Predictions of a model fitted to DFT for real and hypothetical materials:

With ML-r²SCAN, we obtain for HfN₆Ti₅ (P4/nmm) a resistivity ρ at 300 K of 23.4 micro-ohm cm.
With ML-r²SCAN with HSE06 band edges, we obtain for Hᵢ in B₄CaF₂O₆ (P1̄) (remark: further charges may be stable) a charge-state transition level (0/+) referenced to the VBM of 4.61 eV.
Calculations on amorphous Pb57Si27Nb16 oxide with ML-r²SCAN+rVV10 (remark: a learned potential made the glass) yield a mass density of 6.40 g/cm^3.
With ML-r²SCAN+rVV10 with HSE06 band edges, we obtain for HfS₂(0001) on a CaHCl(001) substrate a VBO (HfS₂ − CaHCl) of 0.42 eV.
Calculations on a-Se-Te-W (31 at.% Te and 30 at.% W, balance Se) with ML-r²SCAN (remark: a learned potential made the glass) yield a static dielectric constant ε0 of 15.4.
With ML-r²SCAN+rVV10, we obtain for Ag(PH3)2F·2NH3 (Pnna) a conduction-band effective mass of 0.69 m0.
With ML-r²SCAN, we obtain for a crystalline RuMn gate on Al₂O₃, with 2 O/nm² at the interface (remark: a learned potential made the glass; this method failed a lab check) a Φm,eff of 4.78 eV.
With ML-r²SCAN+rVV10 with HSE06 band edges, we obtain for v_{Sn} in As₆Ca₅Sn₂ (Cmme) (Δμ at the growth limit of lowest defect ΔHf) (remark: further charges may be stable) a defect formation enthalpy with the Fermi energy at midgap of 1.46 eV.
Calculations on the (101) surface plane of BiSe₂Sn (C2/m) with ML-r²SCAN+rVV10 yield a WF of 4.25 eV.
With ML-r²SCAN, we obtain for Mg6NbV3O16 (C2/c) a B0 of 113 GPa.
Calculations on the C impurity in Al at T = 900 K with ML-r²SCAN yield a Gibbs free energy of grain boundary segregation of -0.45 eV.
With ML-r²SCAN, we obtain for the (110) surface of Zr4S3 (Cmmm) a WF of 3.55 eV.
With ML-r²SCAN+rVV10 with HSE06 band edges, we obtain for S on Mo's site in MoOS (R3m) (in the growth that favours it most) (remark: further charges may be stable) a defect formation enthalpy with the Fermi energy at midgap of 4.25 eV.
With ML-r²SCAN, we obtain for a largely disordered Hf₃Al gate on ZrO₂ (remark: a learned potential made the glass) an unrelaxed work of separation of 4.40 J/m^2.
With ML-r²SCAN+rVV10 with HSE06 band edges, we obtain for Rb_{Sn} in P₃Rb₅Sn (P2₁/c) (Δμ at the growth limit of lowest defect ΔHf) (remark: further charges may be stable) a defect formation enthalpy with the Fermi energy at midgap of 1.71 eV.
Calculations on HgS₂Tl₂ (C2/m) with ML-r²SCAN and r²SCAN+rVV10 yield an electronic dielectric constant of 8.1.
With ML-PBEsol+SOC, we obtain for CaPt (Cmcm) a resistivity ρ at 300 K of 23.4 micro-ohm cm.
With ML-r²SCAN+rVV10, we obtain for C₄H₁₁AuOIAs₂ (P1̄) a conduction-band effective mass of 1.13 m0.
With ML-HSE, we obtain for Ba4AsSe2 (Cmcm) a predicted electronic band gap of 0.00 eV.
Calculations on RhSn₂ (I4/mcm) with ML-r²SCAN yield a B0 of 121 GPa.
Calculations on Ca₃InZn₂ (Cmmm) with ML-r²SCAN yield a predicted electronic band gap of 0.00 eV.
Calculations on Y2Hf16Nb3Ga3 (Pmm2) with ML-r²SCAN yield a predicted electronic band gap of 0.00 eV.
With ML-r²SCAN with HSE06's shift, we obtain for a-Se-Sb-Te (16 at.% Sb and 14 at.% Te, balance Se) (remark: a learned potential made the glass; this method failed a lab check) a predicted Tauc bandgap Eg of 1.00 eV.
Calculations on Rh(111)/N-terminated ε-TaN-type TaN(112̄1) with ML-r²SCAN+rVV10 (remark: this method failed a lab check) yield an ideal work of separation of 3.50 J/m^2.
Calculations on a-As-S-Se (27 at.% S and 9 at.% Se, balance As) with ML-r²SCAN+D3 (remark: a learned potential made the glass) yield a form. energy of 0.03 eV/atom.
With ML-HSE, we obtain for the (100) surface plane of NiO₆Pr₂Zn (P2₁/c) (from the bulk band edges) (remark: 4f levels left out) an ionization energy of 6.94 eV.
Calculations on the Si(111)–VRh interface, with Ba segregation with ML-r²SCAN with HSE06 band edges (remark: this method failed a lab check) yield a barrier height ΦBn of 0.44 eV.
Calculations on FGaLiO₄P (P1̄) (at a temperature of 300 K) with ML-r²SCAN yield a κL (isotopically pure) of 6.0 W m⁻¹ K⁻¹.
With ML-r²SCAN+rVV10 with HSE06 band edges, we obtain for P-3m1 Ti2O(0001) on P63/mmc InGaO3(0001) (remark: this method failed a lab check) a barrier height ΦBn of -0.33 eV.
With ML-r²SCANh, we obtain for STe₃Zn₄ (Pmn2₁) an E_f of -0.70 eV/atom.
With ML-r²SCAN+D4, we obtain for the (112̄3) surface plane of Ba₁₂Mo₂O₃₆Zr₉ (R3̄m) a surface energy per unit area of 1.21 J/m^2.
Calculations on Mo₂Nd₂O₂₁Te₄Y₄ (P1̄) with ML-r²SCAN yield an electronic contribution to the dielectric constant from r2SCAN of 4.45.